Surrogate-model predictions

## 2H-AlN, O on N's site next to interstitial Ni
ML-predicted HSE06 results
complex binding energy with E_F at the valence band's top: -1.62 eV

## orthorhombic Si2N2O, Li_Si substitutional defect in the first coordination shell of the Co interstitial
surrogate HSE06 results
binding energy associated with Li_Si(-3) + Co_i(+1) → Li_Si–Co_i(-2): 3.32 eV

## CuAu-I ordered InGaAs2 (space group P-4m2), Mn on Ga's site next to Zn on Ga's site, an ordered alloy
surrogate HSE06 results
binding energy (positive if they attract) (Mn_Ga(0) + Zn_Ga(-1) + h⁺ → Mn_Ga–Zn_Ga(0)): 0.08 eV

## tetragonal rutile SnO2, B_Sn substitutional defect and one Mn atom in place of a host Sn atom on neighbouring sites
ML-HSE06 results
binding energy (positive if they attract) (Fermi level at the valence band's top): 0.18 eV

## monoclinic ZrO2 (space group P21/c), Re at a site normally held by Zr adjacent to interstitial Cr
ML-HSE06 results
energy lowering upon pairing, Re_Zr(+3) + Cr_i(+3) → Re_Zr–Cr_i(+6): -1.39 eV

## cubic InP (space group F-43m), complex of Be on the In site and Y in place of one In atom
ML-estimated HSE06 results
binding energy for all-neutral constituents: 0.1 eV

## bixbyite In2O3 (space group Ia-3), Br_O substitution next to a Sc_In substitution
surrogate HSE06 results
binding energy (positive if they attract) (Br_O(+1) + Sc_In(0) → Br_O–Sc_In(+1)): 0.14 eV

## cubic Y2O3 (space group Ia-3), Mo_Y-V_O pair
estimated HSE06 results
fixed-charge binding energy (q = +4): -0.71 eV

## m-HfO2, C_Hf substitution beside arsenic at an oxygen site
ML-estimated HSE06 results
binding energy for E_F pinned at mid-gap: 2.68 eV

## zinc-blende GaAs (space group F-43m), nearest-neighbor pair of a Cl_i interstitial and F on the As site
surrogate HSE06 results
binding energy (positive if they attract) (Fermi level at mid-gap): 2.2 eV

## α-quartz SiO2, complex of a nitrogen atom occupying an oxygen site and a silicon vacancy
surrogate HSE06 results
association energy for N_O(-1) + v_Si(0) → N_O–v_Si(-1): 3.27 eV

## zinc-blende ZnSe, Cl on Se's site next to interstitial Mn
ML-estimated HSE06 results
binding energy of the pair in charge state +1: 0.27 eV